Approximate values from a learned model for materials that may not exist:

We ran ML-r²SCAN+rVV10 shifted to the HSE06 gap on monoclinic K₂NaGdCl₆ (#14) and found that its reciprocal dispersive power is 59.0. We ran ML-r²SCAN+U shifted to the HSE06 gap on CaCrInF7 (P-1) and found that its reciprocal dispersive power is 57.6.